A fitted model's guesses for possibly hypothetical materials (not simulated directly).

## Ba2SnO4(001) (I4/mmm) deposited on KBr(100) (Fm-3m)
ML-r²SCAN+rVV10 with HSE06 band edges results
band offset CBM(film) − CBM(substrate): -0.1 eV